1. cubic ZrIr3(110) contact on fluorite-type HgF2(110): ML-r²SCAN+rVV10 with HSE06 band edges (remark: this method failed a lab check) electron barrier height -0.27 eV
2. orthorhombic Ru5Si3(010) contact on trigonal Ho2O2Se(0001): ML-r²SCAN+rVV10 with HSE06 band edges (remark: this method failed a lab check; 4f levels left out) electron barrier height 1.56 eV
3. orthorhombic TiGe2(111) contact on tetragonal HfO2(001): ML-r²SCAN+rVV10 with HSE06 band edges (remark: this method failed a lab check) electron barrier height 1.76 eV
4. antifluorite Rh2P(110) contact on cubic C(111): ML-r²SCAN+rVV10 with HSE06 band edges (remark: this method failed a lab check) electron barrier height 4.43 eV